* O4 Ta1 Tl1 [C2/m]: ML-r2SCAN εs 21.2
* glassy 51SnO2-25SiO2-24GeO2 (mol%): ML-r2SCAN+rVV10 (remark: a learned potential made the glass) tensile modulus 83 GPa
* Sn (tin) [I41/amd], dilute Cu solute: ML-r2SCAN ΔH_sol (elemental solute reference) 0.75 eV
* O12 W1 Y6 [R-3], (11-20) surface: ML-r2SCAN surface energy γ 1.26 J/m^2